Q: What does ML-r2SCAN+U give for triclinic V$_2$Fe$_3$Mn$_3$O$_{16}$ (No. 1)?
A: The average electron effective mass is 9 m_e.

Q: What does ML-hybrid DFT (HSE06) give for monoclinic TlAsS$_2$ (No. 9)?
A: The predicted bandgap energy is 2.0 eV.

Task: estimate the ML-DFT (r2SCAN) result for triclinic ordered W$_{4.75}$Mo$_{0.25}$Ge (No. 1).
Answer: elastic shear modulus 139 GPa

Q: What does ML-DFT (r2SCAN) give for SrSc2ZnIr (P4/mmm)?
A: The plasma energy is 3.1 eV.

Task: estimate the ML-DFT (r2SCAN) result for monoclinic TiSi$_{39}$C$_{40}$ (No. 6).
Answer: average electron effective mass 0.5 m_e

Q: What does ML-r2SCAN+rVV10 give for orthorhombic W$_6$PbS$_4$O$_9$ (No. 68)?
A: The α$_V$/3 at room temperature is 5 ppm/K.

Task: estimate the ML model of a dielectric-dependent hybrid + spin-orbit coupling result for the Ca$_{0.5}$Pb$_{0.5}$HfO$_3$/LaScO$_3$ interface grown on BaSnO$_3$(001) (remark: this method failed a lab check).
Answer: band offset CBM(LaScO$_3$) − CBM(Ca$_{0.5}$Pb$_{0.5}$HfO$_3$) 0.6 eV

Task: estimate the ML model of a dielectric-dependent hybrid + spin-orbit coupling result for the β-Ga$_2$O$_3$/β-Al$_{0.75}$In$_{0.5}$Ga$_{0.75}$O$_3$ interface grown on β-Al$_{0.25}$Ga$_{1.75}$O$_3$(001) (remark: this method failed a lab check).
Answer: band offset VBM(β-Ga$_2$O$_3$) − VBM(β-Al$_{0.75}$In$_{0.5}$Ga$_{0.75}$O$_3$) -0.2 eV